Estimates, from a fitted model

For each compound: ML-estimated elastic constant C12 [GPa]; ML-estimated incompressibility [GPa]; ML-estimated formation enthalpy [eV/atom]; ML-estimated thermal conductivity k [W m⁻¹ K⁻¹]; ML-estimated volume per atom [Å³]
WSi1.943Ge0.124 120 220 -0.30 43.7 13.58
Eu3VI2O6 51 72 -2.84 2.29 18.29
Pt4CoCa 130 177 -0.50 21.5 16.75
B2Ti2O7 90 108 -2.96 6.7 10.37
CoIrGe 170 223 -0.22 6.0 13.01
Se2In 25 32.2 -0.47 1.46 26.1
YbB2Co2Ru 130 214 -0.45 9.7 11.51
Ho0.4Y0.6 [P63/mmc] 28 41.3 -0.08 9.9 32.1
Ta0.59W0.41 180 240 -0.08 57 17.07
S0.99Se0.01 4.9 9.4 -0.02 1.79 25.7
Mo0.05Ir0.95 230 354 -0.02 82 14.21
Si7Mo3 100 204 -0.43 27.4 13.41
Ti2Rb7Cl15 9 14.1 -2.09 0.54 30.8
Mn1.7Sn2.3 [P63/mmc] 33 64 -0.08 7.9 19.25
Mn0.493Ni2.4483Zn0.0247O4 130 182 -1.37 6.3 9.51
MoVSb 100 148 -0.14 9.8 17.45
PbMg0.25Nb0.75O3 73 99 -2.29 1.27 13.52
Si0.28Pb0.72W3 160 248 0.23 12.7 16.52
NbC12 130 202 0.05 76 8.36
Eu2Hf2O7 100 180 -3.71 2.76 13.28
TlCd0.7Ba0.3F3 32 43.5 -2.46 0.74 17.87
Ni0.52Co0.48Se [Fm-3m] 60 93 -0.36 8.8 15.84
LiKSeO4 23 28.0 -1.65 1.61 15.48
Dy0.2Ho0.8 26 40.4 -0.08 9.0 31.0